Surrogate-model predictions

Q: What does ML-predicted HSE06 give for S substituting for O adjacent to the Be_i defect in β-Ga2O3 [C2/m]?
A: The energy lowering upon pairing, S_O(+4) + Be_i(+2) → S_O–Be_i(+6) is -1.84 eV.

Task: estimate the ML-predicted r2SCAN result for Na interstitial in the +1 charge state in MgO [Fm-3m] (rock-salt).
Answer: long-range migration barrier 1.07 eV